Estimates for ideal, clean interfaces

| compound | theory | remark | work of separation [J m⁻²] |
|---|---|---|---|
| LaMg3(111) (Fm-3m)/Li(110) (Im-3m) stack | ML-predicted r²SCAN+rVV10 | - | 1.21 |
| Yb(110) (Fm-3m)/Ti5Si3(10-11) (P6_3/mcm) stack | ML-predicted r²SCAN+rVV10 | - | 2.05 |
| Ta2GaC(0001) (P6_3/mmc)/FePt(101) (P4/mmm) stack | ML-predicted r²SCAN+rVV10 | - | 5.09 |
| BaSiN2(010) (Cmce)/SrO(100) (Fm-3m) stack | ML-predicted r²SCAN+rVV10 | - | 0.49 |
| I4/m Nb5Se4(100) on P21/m MoTe2(001) | ML-predicted r²SCAN+rVV10 | - | 0.22 |
| Co(10-10) (P6_3/mmc)/Cu2SnTe3(010) (Imm2) stack | ML-predicted r²SCAN+rVV10 | - | 1.64 |
| I4/mcm KN3(001) on Imma Zn2SnO4(001) [spinel (100)] | ML-predicted r²SCAN+rVV10 | - | 0.63 |
| NbAs(101) (I4_1md)/NiGe(001) (Pnma) stack | ML-predicted r²SCAN+rVV10 | - | 2.39 |
| P63/mmc Hf(0001) on P4/nmm NaMgAs(101) | ML-predicted r²SCAN+rVV10 | this method failed a lab check: work of separation | 1.29 |
| Sr(10-11) (P6_3/mmc)/Th3N4(0001) (R-3m) stack | ML-predicted r²SCAN+rVV10 | this method failed a lab check: work of separation | 1.02 |
| Hf(0001)/SnO2(100) (rutile type) | ML-predicted r²SCAN+rVV10 | this method failed a lab check: a work of adhesion's change between two substrates | 5.6 |
| Ia-3 La2O3(110) on Pm-3m KZnF3(110) | ML-predicted r²SCAN+rVV10 | - | 1.02 |
| TaC(100) (Fm-3m)/Ti3AlN(100) (Pm-3m) stack | ML-predicted r²SCAN+rVV10 | - | 2.59 |
| MgGeP2(001) (I-42d)/AlAs(100) (F-43m) stack | ML-predicted r²SCAN+rVV10 | - | 2.54 |
| HfTe2(0001) (P-3m1)/ScGe(111) (Cmcm) stack | ML-predicted r²SCAN+rVV10 | - | 0.62 |
| BaAg5(0001) (P6/mmm)/TaGe2(0001) (P6_222) stack | ML-predicted r²SCAN+rVV10 | - | 2.01 |